{"compound": "YScRh₂Te₂", "space_group": "No. 115", "method": "ML-r2SCAN+rVV10", "formation energy per atom [eV atom⁻¹]": -1.21}
{"compound": "Y₈Sb₅Te", "space_group": "No. 82", "method": "ML-r²SCAN", "formation energy per atom [eV atom⁻¹]": -1.23}
{"compound": "RuN₃F₂", "space_group": "No. 2", "method": "ML-r2SCAN+rVV10", "formation energy per atom [eV atom⁻¹]": -0.87}
{"compound": "Fr₂V₃Ir₂O₁₁", "space_group": "No. 164", "method": "ML-r²SCAN", "formation energy per atom [eV atom⁻¹]": -1.98}